# Values estimated by a neural network

We ran an ML model of a learned potential on glassy La₀.₆₇Al₀.₃₃O₁.₅ and found that its ρ is 5.27 g/cm3.
We ran an ML model of a learned potential on glassy Ti₀.₄₈Si₀.₃₇La₀.₁₅O₀.₉₆N₀.₆₄ and found that its ρ is 4.24 g/cm3.
When glassy Si₀.₅₂Y₀.₃₂Ta₀.₁₆O₁.₃₃N₀.₄ is calculated with an ML model of a learned potential, the ρ is 4.49 g/cm3.
We ran an ML model of a learned potential on glassy La₂O₃-TiO₂-SiO₂ (31.6 mol% La₂O₃ and 6.6 mol% SiO₂, balance TiO₂) and found that its ρ is 5.24 g/cm3.
When glassy SiO₂/Ta₂O₅-doped SrO (20.5 mol% SiO₂ and 2.6 mol% Ta₂O₅) is calculated with an ML model of a learned potential, the ρ is 4.36 g/cm3.
When glassy As₄₉Te₃₇Ge₁₄ is calculated with an ML model of a learned potential, the ρ is 5.07 g/cm3.
When amorphous Al48S29Sc23 oxynitride with 21% N is calculated with an ML model of a learned potential, the ρ is 3.24 g/cm3.
When glassy Al₀.₉₃La₀.₀₇O₁.₅ is calculated with an ML model of a learned potential, the ρ is 3.29 g/cm3.
We ran an ML model of a learned potential on glassy Te₅₇Ga₂₃Si₁₂Se₈ and found that its ρ is 4.74 g/cm3.
We ran an ML model of a learned potential on glassy MgO-doped SiO₂ (4 mol% MgO) and found that its ρ is 2.19 g/cm3.
We ran an ML model of a learned potential on glassy Si₀.₇₃Y₀.₂₇O₀.₉₇N₀.₆ and found that its ρ is 3.43 g/cm3.
When glassy Ga₀.₈₈Sc₀.₀₈Y₀.₀₄O₀.₉N₀.₄ is calculated with an ML model of a learned potential, the ρ is 4.43 g/cm3.
When glassy S₅₅As₄₅ is calculated with an ML model of a learned potential, the ρ is 3.08 g/cm3.
When amorphous Y33Al34Ge33 oxide is calculated with an ML model of a learned potential, the ρ is 4.04 g/cm3.
We ran an ML model of a learned potential on glassy MgO-La₂O₃ (27.4 mol% La₂O₃, balance MgO) and found that its ρ is 4.75 g/cm3.
When amorphous Si59La26Sr15 oxide is calculated with an ML model of a learned potential, the ρ is 3.81 g/cm3.